Machine-learning estimates, not calculations

a body-centered cubic Li (110)/cubic Pd₁₆S₇ (110) stack was studied in surrogate r2SCAN+rVV10, where its W_sep equals 2.72 J m⁻². Within surrogate r2SCAN+rVV10, a cubic CsHgF₃ (100)/tetragonal CaO₂ (001) stack is found to have a W_sep of 0.97 J m⁻². F-43m AlP(110) on P213 ZrOS(110) was studied in surrogate r2SCAN+rVV10, where its W_sep equals 1.63 J m⁻². Within surrogate r2SCAN+rVV10, a cubic PbSe (110)/tetragonal Sr₄P₂O (110) stack is found to have a W_sep of 0.81 J m⁻². a tetragonal Cu₂ZnSiTe₄ (001)/cubic AlAs (110) stack was studied in surrogate r2SCAN+rVV10, where its W_sep equals 0.53 J m⁻². Within surrogate r2SCAN+rVV10, a tetragonal CoPt (101)/orthorhombic BiTi₈O₇ (010) stack is found to have a W_sep of 2.97 J m⁻². Within surrogate r2SCAN+rVV10, a tetragonal V₃B₂ (100)/face-centered cubic Pb (111) stack is found to have a W_sep of 2.49 J m⁻². CoAl (110) on a TaN-terminated ε-Fe2N-structured Ta₂N (1̄21̄1) substrate was studied in surrogate r2SCAN+rVV10 (remark: this method has passed no lab check, and failed one on pairs that react), where its W_sep equals 3.93 J m⁻². Within surrogate r2SCAN+rVV10, a trigonal Co₂AlSi₂ (011̄1)/tetragonal ZnGeAs₂ (110) stack (remark: this method failed a lab check: work of separation) is found to have a W_sep of 1.55 J m⁻². a hexagonal AuSn (101̄0)/cubic NaF (100) stack was studied in surrogate r2SCAN+rVV10 (remark: this method failed a lab check: work of separation), where its W_sep equals 0.27 J m⁻². Within surrogate r2SCAN+rVV10, a cubic LaCd (100)/hexagonal TaB₂ (101̄1) stack is found to have a W_sep of 2.57 J m⁻². F-43m GaSb(100) on I-42d AgAlSe2(101) was studied in surrogate r2SCAN+rVV10, where its W_sep equals 0.74 J m⁻².